Estimates for ideal, clean interfaces

Formula, Theory, Remark, Result
P-3m1 Ti2O(0001) on Pm-3m HoHg(111), surrogate r²SCAN+rVV10, -, ideal work of separation (W_sep) 3.13 J/m^2
CuAu(101) on Ta-ended Ta2N(10−11) (ε-Fe2N structure), surrogate r²SCAN+rVV10, "this method has passed no lab check, and failed one on pairs that react", separation work 3.82 J/m^2
ZnSnF6(01-12) grown on Ag2BaGeS4(110), surrogate r²SCAN+rVV10, -, ideal work of separation (W_sep) 0.4 J/m^2
Pna21 BeSiN2(010) on Fm-3m Rb2Se(111), surrogate r²SCAN+rVV10, -, ideal work of separation (W_sep) 0.39 J/m^2
BaPd(010) grown on CaTiO3(001), surrogate r²SCAN+rVV10, this method failed a lab check: work of separation, ideal work of separation (W_sep) 0.8 J/m^2
YSe(100) grown on NdTe(100), surrogate r²SCAN+rVV10, -, ideal work of separation (W_sep) 0.6 J/m^2
Ni(001) on W5Si3(101) (W5Si3 structure), surrogate r²SCAN+rVV10, "this method has passed no lab check, and failed one on pairs that react", separation work 4.62 J/m^2
B13C2(01-12) grown on NiSi(001), surrogate r²SCAN+rVV10, -, ideal work of separation (W_sep) 3.91 J/m^2
ScSe(100) grown on V3Si(100), surrogate r²SCAN+rVV10, -, ideal work of separation (W_sep) 1.87 J/m^2
cubic C(100) grown on Sr4As2O(001), surrogate r²SCAN+rVV10, -, ideal work of separation (W_sep) 0.95 J/m^2
MnGa(001) grown on tetragonal ZrO2(001), surrogate r²SCAN+rVV10, this method failed a lab check: work of separation, ideal work of separation (W_sep) 1.84 J/m^2
I41/amd Mo2N(001) on Fd-3m ScNi2(100), surrogate r²SCAN+rVV10, -, ideal work of separation (W_sep) 3.32 J/m^2
Bi2O3(10-1) grown on Sr2Si(001), surrogate r²SCAN+rVV10, -, ideal work of separation (W_sep) 1.47 J/m^2
Ra(110) grown on CdTe(110), surrogate r²SCAN+rVV10, this method failed a lab check: work of separation, ideal work of separation (W_sep) 1.06 J/m^2
Ru2B3(10-12) grown on Ba2ZrO4(110), surrogate r²SCAN+rVV10, this method failed a lab check: work of separation, ideal work of separation (W_sep) 1.81 J/m^2
V(100) grown on Xe(110), surrogate r²SCAN+rVV10, this method failed a lab check: work of separation, ideal work of separation (W_sep) 0.21 J/m^2
Pm-3m TaIr3(100) on Pnma LaAsTe(001), surrogate r²SCAN+rVV10, this method failed a lab check: work of separation, ideal work of separation (W_sep) 2.28 J/m^2
R-3m Bi2Se3(0001) on I41/amd CaCrO4(101), surrogate r²SCAN+rVV10, -, ideal work of separation (W_sep) 0.29 J/m^2
PtIn2(111) grown on Al5C3N(0001), surrogate r²SCAN+rVV10, this method failed a lab check: work of separation, ideal work of separation (W_sep) 0.68 J/m^2
tetragonal YSi2(001) grown on SiS2(010), surrogate r²SCAN+rVV10, this method failed a lab check: work of separation, ideal work of separation (W_sep) 0.35 J/m^2
P-4m2 Ga2AsP(112) [zincblende (110)] on Pnma Sb2S3(100), surrogate r²SCAN+rVV10, -, ideal work of separation (W_sep) 0.34 J/m^2
Cu(111) grown on ScSb(100), surrogate r²SCAN+rVV10, -, ideal work of separation (W_sep) 1.92 J/m^2
Cu3Al(001) grown on VTc(111), surrogate r²SCAN+rVV10, -, ideal work of separation (W_sep) 3.93 J/m^2
YZn(110) grown on CaMgC2O6(21-34), surrogate r²SCAN+rVV10, this method failed a lab check: work of separation, ideal work of separation (W_sep) 1.09 J/m^2
Tc(10-11) grown on HfGe2(021), surrogate r²SCAN+rVV10, -, ideal work of separation (W_sep) 3.81 J/m^2
MgCu2(100) grown on β-W(100), surrogate r²SCAN+rVV10, -, ideal work of separation (W_sep) 4.36 J/m^2
P6/mmm YSi2(10-10) on Fm-3m CaTe(100), surrogate r²SCAN+rVV10, this method failed a lab check: work of separation, ideal work of separation (W_sep) 0.43 J/m^2
LaGa2(0001) grown on Cs2ZrCl6(111), surrogate r²SCAN+rVV10, this method failed a lab check: work of separation, ideal work of separation (W_sep) 0.7 J/m^2
Mo2B(101)/Ca(111) interface, surrogate r²SCAN+rVV10, "this method has passed no lab check, and failed one on pairs that react", separation work 2.48 J/m^2
HfMo2(100) grown on Hf(0001), surrogate r²SCAN+rVV10, -, ideal work of separation (W_sep) 4.27 J/m^2
Fd-3m LaRh2(110) on P21/c MoO2(100), surrogate r²SCAN+rVV10, -, ideal work of separation (W_sep) 2.07 J/m^2
Rb2SnCl6(100) grown on Ba4As2O(001), surrogate r²SCAN+rVV10, -, ideal work of separation (W_sep) 0.29 J/m^2